# Neural-network predictions for materials that may not exist (not first-principles results)

[ML-DFT-r2SCAN] Zr₄GeB₄N (Pmm2): phonon-limited resistivity at 300 K = 25.4 μΩ cm
[ML-DFT-r2SCAN] PrCo₂Hf₂ (I4/mmm): phonon-limited resistivity at 300 K = 34.1 μΩ cm
[ML-DFT-r2SCAN] Ru4GaGe3 (P4/mmm): phonon-limited resistivity at 300 K = 6.8 μΩ cm
[ML-DFT-PBEsol] tin(II) nitride (I4/mmm): phonon-limited resistivity at 300 K = 25.5 μΩ cm
[ML-PBEsol with spin–orbit coupling] BaMg₆ (Pnma): phonon-limited resistivity at 300 K = 46.3 μΩ cm
[ML-DFT-PBEsol] MgMnRhPt (F4̄3m): phonon-limited resistivity at 300 K = 9.4 μΩ cm
[ML-DFT-r2SCAN] Ac₄In₅Ag₆Sb₅ (P4mm): phonon-limited resistivity at 300 K = 48 μΩ cm
[ML-DFT-r2SCAN] HfNi₆Te (Fm3̄m): phonon-limited resistivity at 300 K = 35.8 μΩ cm
[ML-DFT-PBEsol] CaCu₂Ga₃ (P6/mmm): phonon-limited resistivity at 300 K = 10.5 μΩ cm
[ML-DFT-r2SCAN] ScTiGa₂ (Cmcm): phonon-limited resistivity at 300 K = 50 μΩ cm
[ML-DFT-r2SCAN] Y4Mg8ZnNi2Ir3 (P3m1): phonon-limited resistivity at 300 K = 38.6 μΩ cm
[ML-DFT-PBEsol] ZrAg (P4/nmm): phonon-limited resistivity at 300 K = 15.3 μΩ cm
[ML-DFT-r2SCAN] Zr₃YNbBeB₉ (P3m1): phonon-limited resistivity at 300 K = 10.2 μΩ cm
[ML-DFT-r2SCAN] La₃BiPN (P2₁/m): phonon-limited resistivity at 300 K = 117 μΩ cm
[ML-DFT-r2SCAN] PdZn6Si4 (P-6m2): phonon-limited resistivity at 300 K = 29.3 μΩ cm
[ML-DFT-r2SCAN] VNi₄Pt (F4̄3m): phonon-limited resistivity at 300 K = 24.3 μΩ cm
[ML-PBEsol with spin–orbit coupling] TiFe7Sn7Pd3 (P4/nmm): phonon-limited resistivity at 300 K = 58 μΩ cm
[ML-DFT-r2SCAN] CoCuBe2 (P4/mmm): phonon-limited resistivity at 300 K = 5.2 μΩ cm
[ML-DFT-r2SCAN] SnH8C18SN5 (P21/m): phonon-limited resistivity at 300 K = 33.8 μΩ cm
[ML-DFT-r2SCAN] BaY4C9I (C2/m): phonon-limited resistivity at 300 K = 31.8 μΩ cm
[ML-DFT-r2SCAN] YPtSn (P6̄2m): phonon-limited resistivity at 300 K = 28.9 μΩ cm
[ML-DFT-r2SCAN] V₄GaGeC₂ (P6̄m2): phonon-limited resistivity at 300 K = 24.3 μΩ cm
[ML-DFT-PBEsol] NbV3In4 (P4/mmm): phonon-limited resistivity at 300 K = 42.8 μΩ cm
[ML-DFT-r2SCAN] ZrRuPdIn (F4̄3m): phonon-limited resistivity at 300 K = 31.3 μΩ cm
[ML-DFT-r2SCAN] Tm5In3Ga5As2 (P-62m): phonon-limited resistivity at 300 K = 53 μΩ cm
[ML-DFT-r2SCAN] Na5Pd6Ga6 (Im-3m): phonon-limited resistivity at 300 K = 21.9 μΩ cm
[ML-DFT-r2SCAN] DyPd₂Si₂ (I4/mmm): phonon-limited resistivity at 300 K = 14.4 μΩ cm
[ML-DFT-r2SCAN] SrNi2Zn2 (P1): phonon-limited resistivity at 300 K = 29.0 μΩ cm
[ML-DFT-r2SCAN] NiCo₂Se₄ (Fd3̄m): phonon-limited resistivity at 300 K = 50 μΩ cm
[ML-DFT-r2SCAN] Mg3Sn8Rh3 (Cmc21): phonon-limited resistivity at 300 K = 57 μΩ cm
[ML-DFT-r2SCAN] Hf4ZrLi5 (I4/m): phonon-limited resistivity at 300 K = 61 μΩ cm
[ML-DFT-PBEsol] Zn₆Ni₇Pt₇ (P4mm): phonon-limited resistivity at 300 K = 9.4 μΩ cm